# Properties predicted by machine learning for materials that may not exist

formula  space group  theory  plasma frequency [eV]
O3Ag3Au2  Immm  ML-r2SCAN meta-GGA  2.4
FeV3  Immm  ML-r2SCAN meta-GGA  5.0
Mn15Te24Pd5  P21/c  ML-r2SCAN meta-GGA  1.9
PdFe2Y  P42/mmc  ML-r2SCAN meta-GGA  3.2
Co2TiGa3  P4/mmm  ML-r2SCAN meta-GGA  3.4
Sc2Pt4InSi  Amm2  ML-r2SCAN meta-GGA  3.6
TaNb12In3Ga3Rh2  R3m  ML-r2SCAN meta-GGA  2.5
AgFe2Al14Ac  R3m  ML-r2SCAN meta-GGA  2.4